Output of a DFT surrogate for possibly hypothetical materials (not first-principles results):

We ran ML-r2SCAN+U and HSE06 on the strontium thallium molybdenum oxide Sr₂TlMoO₆ in #14 and found that its static k value is 33. When sodium niobate in #55 is calculated with ML-r²SCAN, the formation energy is -2.7 eV/atom. When La3Cr on amorphous Al2O3 with 7 O/nm² between them is calculated with ML-r²SCAN (remark: a learned potential made the glass), the ideal work of separation with unrelaxed surfaces is 2.7 J m⁻². We ran ML-r²SCAN on a (103)-oriented surface of Sc-Zr-Ru compound Sc₄ZrRu in #123 and found that its surface energy is 1.4 J m⁻². When the (12-32) surface of Sc2O3 in R-3c (from the bulk band edges) is calculated with ML-r²SCAN, the ionization potential (IP) is 6.0 eV. We ran ML-r2SCAN+rVV10 on glassy Hf₀.₃₈Zn₀.₃₃Nb₀.₂₁Si₀.₀₈O₁.₇₈ (remark: a learned potential made the glass) and found that its density (d) is 6.7 g/cm^3. When LiCdFeF6 in P-31c is calculated with ML-r²SCAN (remark: without LO-TO splitting), the highest-frequency Γ mode without LO–TO splitting is 570 1/cm. We ran ML-r²SCAN on amorphous Si59Y33Al8 oxide (remark: a learned potential made the glass) and found that its energy of formation is -3.2 eV/atom.